Within ML-r²SCAN, an amorphous SiO2/HfO2 gate stack with 50% Nb–50% Ti oxide dipole layer (remark: a learned potential made the glass; this method failed a lab check; the HfO2 is largely crystalline) is found to have a ΔV_th of -0.164 V. Within ML-r²SCAN, KBiSiO5 in Pnma is found to have a bulk modulus K of 84 GPa. an amorphous SiO2/HfO2 gate stack with 75% Ga–25% Ce oxide dipole layer was studied in ML-r²SCAN (remark: a learned potential made the glass; this method failed a lab check; the HfO2 is largely crystalline), where its ΔV_th equals -0.109 V. the Bi3TaO7 (101) surface in Cmcm was studied in ML-r²SCAN, where its IP equals 5.62 eV. CaZn3Al2 in P63/mmc was studied in ML-r²SCAN, where its bulk modulus K equals 66 GPa. BeGe(YO3)2 in R-3 was studied in ML-r²SCAN, where its ε_∞ equals 4.11. Within ML-r²SCAN, non-crystalline Si0.56Zr0.37Ca0.07OxNy (N/(N+O) = 0.67) (remark: a learned potential made the glass) is found to have a static relative permittivity ε_r of 15.4. Within ML-r2SCAN+U, FeMoF6 in Cm is found to have a bulk modulus K of 31.9 GPa. Within ML-r²SCAN, largely disordered Ca3Sc deposited on a-Al2O3, with 2 interfacial O atoms per nm² (remark: a learned potential made the glass; this method failed a lab check) is found to have an effective metal work function of 3.18 eV. Within ML-r2SCAN+rVV10, a dilute As solute in Ge in R-3m is found to have a solution energy E_sol (elemental solute reference) of 0.21 eV. A Rb-site vacancy in rubidium dihydrogen phosphate (RbH2PO4) in P21/c was studied in ML-r2SCAN with HSE06 band edges (remark: further charges may be stable), where its (0/-) defect level above the top of the valence band equals 2.09 eV. Rb7Y6In2AgO16 in P-1 was studied in ML-r²SCAN, where its predicted energy gap equals 2.90 eV. The (110) surface of Mg3AgH4Pd in Ibam was studied in ML-r²SCAN, where its WF equals 3.54 eV. amorphous Al72Hf28 oxynitride with 50% N was studied in ML-r2SCAN+rVV10 (remark: a learned potential made the glass), where its formation energy relative to the pure elements equals -2.36 eV atom⁻¹. A neutral Ti-site vacancy in Ti11GeCu4 in I422 (Ti-rich) was studied in ML-r²SCAN, where its E_form equals 1.42 eV. Within ML-r²SCAN, EuPd2P2 in I4/mmm is found to have a bulk modulus K of 120 GPa.